Estimates for ideal, clean interfaces

{"formula": "Ccce AuSn4(001) on Fm-3m Ir(100)", "xc": "estimated r²SCAN+rVV10", "work of separation [J/m2]": 3.51}
{"formula": "trigonal SrMg2As2(10-11) covered by TiSi2(001) (Cmcm)", "xc": "estimated r²SCAN+rVV10", "remark": "this method failed a lab check: work of separation", "work of separation [J/m2]": 0.94}
{"formula": "rhombohedral RbHoS2(10-11) covered by orthorhombic ScSi(010)", "xc": "estimated r²SCAN+rVV10", "remark": "this method failed a lab check: work of separation", "work of separation [J/m2]": 0.79}
{"formula": "Cu(001)–CrB-type TaB(101) interface", "xc": "estimated r²SCAN+rVV10", "remark": "this method has passed no lab check, and failed one on pairs that react", "work of separation [J/m2]": 3.65}
{"formula": "AgMg(110)–andalusite-type Al2SiO5(001) interface", "xc": "estimated r²SCAN+rVV10", "remark": "this method failed a lab check: a work of adhesion's change between two substrates", "work of separation [J/m2]": 1.08}
{"formula": "Cu3Au(111)–tungsten carbide-type MoC(10−11) interface", "xc": "estimated r²SCAN+rVV10", "remark": "this method has passed no lab check, and failed one on pairs that react", "work of separation [J/m2]": 3}
{"formula": "hexagonal Ti3Al(0001) covered by trigonal Sb2Te(0001)", "xc": "estimated r²SCAN+rVV10", "work of separation [J/m2]": 1.84}
{"formula": "hexagonal Sc2O2S(0001) covered by monoclinic Co2Al9(011)", "xc": "estimated r²SCAN+rVV10", "remark": "this method failed a lab check: work of separation", "work of separation [J/m2]": 1.45}
{"formula": "Y(0001)–rock salt-type NbN(110) interface", "xc": "estimated r²SCAN+rVV10", "remark": "this method has passed no lab check, and failed one on pairs that react", "work of separation [J/m2]": 3.86}
{"formula": "cubic InP(110) covered by hexagonal TaSi2(10-10)", "xc": "estimated r²SCAN+rVV10", "remark": "this method failed a lab check: work of separation", "work of separation [J/m2]": 1.86}
{"formula": "orthorhombic CaZrO3(010) covered by tetragonal LaOCl(001)", "xc": "estimated r²SCAN+rVV10", "work of separation [J/m2]": 0.67}
{"formula": "tetragonal CuInS2(110) covered by cubic ThNiSn(110)", "xc": "estimated r²SCAN+rVV10", "work of separation [J/m2]": 1.65}
{"formula": "TiSi2(010) (Cmcm) covered by cubic LaPd3(100)", "xc": "estimated r²SCAN+rVV10", "work of separation [J/m2]": 3.7}
{"formula": "orthorhombic KNbO3(010) covered by tetragonal NbGa3(001)", "xc": "estimated r²SCAN+rVV10", "remark": "this method failed a lab check: work of separation", "work of separation [J/m2]": 1.32}
{"formula": "tetragonal K2UO4(001) covered by trigonal SnS2(0001)", "xc": "estimated r²SCAN+rVV10", "work of separation [J/m2]": 0.34}
{"formula": "cubic Si(110) covered by cubic Na2S(110)", "xc": "estimated r²SCAN+rVV10", "work of separation [J/m2]": 0.96}
{"formula": "tetragonal Si3Ge(112) [diamond structure (110)] covered by cubic NdPt2(110)", "xc": "estimated r²SCAN+rVV10", "remark": "this method failed a lab check: work of separation", "work of separation [J/m2]": 3.26}
{"formula": "tetragonal RuO2(101) covered by cubic Cr3Si(100)", "xc": "estimated r²SCAN+rVV10", "work of separation [J/m2]": 3.93}
{"formula": "P2/c ScTaO4(11-1) on P63mc CdSe(10-10)", "xc": "estimated r²SCAN+rVV10", "work of separation [J/m2]": 0.54}
{"formula": "I41/amd HfSiO4(100) on Pnma SrY2O4(100)", "xc": "estimated r²SCAN+rVV10", "work of separation [J/m2]": 1.23}
{"formula": "hexagonal MoP(10-11) covered by hexagonal LaZn5(10-10)", "xc": "estimated r²SCAN+rVV10", "work of separation [J/m2]": 3.17}
{"formula": "trigonal HfS2(0001) covered by orthorhombic CaSO4(100)", "xc": "estimated r²SCAN+rVV10", "work of separation [J/m2]": 0.25}
{"formula": "cubic ZrN(100) covered by trigonal Co2AlSi2(0001)", "xc": "estimated r²SCAN+rVV10", "work of separation [J/m2]": 2.45}
{"formula": "R-3m RbYS2(0001) on Pnma PbBr2(001)", "xc": "estimated r²SCAN+rVV10", "work of separation [J/m2]": 0.21}